Estimated by a model fitted to DFT

- theta-alumina, P–F complex (P_Al–Fᵢ): ML-predicted HSE06 hybrid DFT binding energy of the complex for neutral defects (positive means attraction) 3.58 eV
- monoclinic zirconia in P2₁/c, Mg–P complex (Mg_Zr–P_O): surrogate HSE06 hybrid DFT (remark: shallow levels aren't counted) ε(+1/−3) − Ev 3.21 eV
- silicon nitride in P6₃/m, diffusion of interstitial P, β-phase, +3 charge state: ML-r2SCAN meta-GGA migration barrier 0.57 eV
- rhombohedral lanthanum aluminate in R3̄c, Ni–vacancy complex (Ni_Al–V_O): surrogate HSE06 hybrid DFT (remark: shallow levels aren't counted) ε(+2/+1) − Ev 1.19 eV
- aluminum nitride, Ge–K complex (Ge_Al–Kᵢ): estimated HSE06 hybrid DFT binding energy of the complex for (Ge_Al-Kᵢ)[0] formed from Ge_Al[−1] + Kᵢ[+1] (positive means attraction) 1.15 eV
- cubic yttrium oxide, Li–P complex (Li_Y–P_O): estimated HSE06 hybrid DFT (remark: shallow levels aren't counted) ε(+5/+3) − Ev 1.25 eV
- bixbyite In2O3 in Ia-3, Nb on In's site next to Ti on In's site: surrogate HSE06 hybrid DFT binding energy of the complex for neutral defects (positive means attraction) -0.5 eV
- β-Ga2O3 in C2/m, S on O's site next to interstitial Cr: surrogate HSE06 hybrid DFT binding energy of the complex for (S_O-Crᵢ)[+2] formed from S_O[0] + Crᵢ[+2] (positive means attraction) 0.03 eV
- wurtzite BeO in P63mc, As on O's site next to interstitial H: estimated HSE06 hybrid DFT binding energy of the complex for (As_O-Hᵢ)[+1] formed from As_O[0] + Hᵢ[+1] (positive means attraction) 0.87 eV
- baddeleyite-type hafnium oxide, Fe–Lu complex (Fe_Hf–Lu_Hf): estimated HSE06 hybrid DFT binding energy of the complex for (Fe_Hf-Lu_Hf)[+1] formed from Fe_Hf[+1] + Lu_Hf[0] (positive means attraction) 0.4 eV
- zinc oxide, diffusion of interstitial S, -2 charge state: ML-predicted HSE06 hybrid DFT migration barrier 0.8 eV
- cubic scandium oxide in Ia3̄, Ge–Te complex (Ge_Sc–Te_O): ML-predicted HSE06 hybrid DFT binding energy of the complex for (Ge_Sc-Te_O)[+3] formed from Ge_Sc[+1] + Te_O[+2] (positive means attraction) 0.7 eV
- silicon carbide in P6₃mc, C-vacancy-assisted migration of C-site Cu, 4H, -2 charge state: surrogate HSE06 hybrid DFT migration barrier 3.98 eV
- alpha-quartz silica in P3₂21, Be–N complex (Beᵢ–Nᵢ): surrogate HSE06 hybrid DFT binding energy of the complex for (Beᵢ-Nᵢ)[+2] formed from Beᵢ[+2] + Nᵢ[0] (positive means attraction) 0.79 eV
- zinc-blende GaAs in F-43m, Ca on Ga's site next to Si on Ga's site: ML-HSE06 hybrid DFT binding energy of the complex for n-type limit, EF = Ec (positive means attraction) 0.38 eV
- gallium nitride, Fe–Ti complex (Fe_Ga–Ti_Ga): surrogate HSE06 hybrid DFT (remark: shallow levels aren't counted) ε(+1/0) − Ev 2.11 eV
- ceria (CeO2) in Fm-3m, interstitial Ce next to interstitial H: ML-predicted HSE06 hybrid DFT (remark: shallow levels aren't counted) ε(+2/+1) − Ev 3.29 eV
- indium phosphide, P-vacancy-assisted migration of P-site Te, neutral: ML-estimated r2SCAN meta-GGA migration barrier 2.63 eV
- silicon, vacancy–Na complex (V_Si–Naᵢ): ML-HSE06 hybrid DFT binding energy of the complex for neutral defects (positive means attraction) 1.45 eV